# Values estimated by a neural network for materials that may not exist

We ran ML-r²SCAN+rVV10 on YBe2(BO3)2(OH) (space group C2, #5) and found that its estimated band gap is 5.80 eV. We ran ML-r2SCAN on TlSn2As2Se6 (space group P-3m1) and found that its estimated band gap is 0.00 eV.